MgAg on top of InAs(001) was studied in ML-r²SCAN with HSE06 band edges (remark: this method failed a lab check), where its n-type Schottky barrier height equals -0.56 eV. trigonal Sc3CuGa2(0001) surface [P-3m1] was studied in ML-DFT-r2SCAN, where its WF equals 3.19 eV. melt-quenched amorphous Sb36P21Se22S21 (at.%) was studied in ML-DFT-r2SCAN (remark: a learned potential made the glass), where its ε(0) equals 24.4. Within ML-r²SCAN with HSE06's shift, melt-quenched amorphous Bi2O3–SiO2 (51.5 mol% Bi2O3, 48.5 mol% SiO2) (remark: a learned potential made the glass; this method failed a lab check) is found to have an estimated Tauc bandgap Eg of 3.68 eV. cubic Y2O3(110)/rhombohedral SnSb2Te4(0001) was studied in ML-r²SCAN+rVV10 with HSE06 band edges, where its valence-band edge of Y2O3 above that of SnSb2Te4 equals -1.77 eV. tetragonal Ba2Mg4OSi3 [P-4m2] was studied in ML-DFT-r2SCAN, where its ΔEf equals -0.76 eV atom⁻¹. Within ML-DFT-r2SCAN, rhombohedral La3Zn17Ag2 [R3] is found to have a shear modulus of 38.3 GPa. orthorhombic Cu2Zn2O3 [Pmm2] was studied in ML-DFT-r2SCAN, where its estimated band gap Eg equals 0.00 eV. Al0.3125Ga0.6875As/GaAs0.5Sb0.5 on In0.625Al0.375As(001) was studied in ML-HSE06 + spin-orbit coupling (remark: this method failed a lab check), where its valence-band edge of Al0.3125Ga0.6875As above that of GaAs0.5Sb0.5 equals -0.34 eV. P-3m1 Mg3Sb2(0001) on R-3 MgPSe3(0001) was studied in ML-r²SCAN+rVV10 (remark: this method failed a lab check), where its ideal work of separation equals 0.38 J m⁻². Within ML-DFT-r2SCAN, orthorhombic SrAg2(0 3 1) surface [Imma] is found to have a surface energy of 0.69 J m⁻². monoclinic RhSbAs [P21/c] was studied in ML-DFT-r2SCAN, where its electronic dielectric constant equals 25.6. Within ML-DFT-r2SCAN, orthorhombic YSnO2N [P212121] (T = 300 K) is found to have a lattice thermal conductivity κ_pure of isotopically pure material of 5.8 W/(m·K). Within ML-r²SCAN, quasi-harmonic to first order, triclinic Sr3La2ZrRh4 [P1] is found to have a mean linear thermal expansion coefficient at 300 K from r2SCAN of 11.3 10⁻⁶/K. Within ML-DFT-r2SCAN, Mo2C on top of Ga2AsP(110) is found to have an interface energy E_int of 1.60 J m⁻². Within ML-DFT-r2SCAN, monoclinic Ba2Ca2V2O9 [P21/c] is found to have an estimated band gap Eg of 4.00 eV.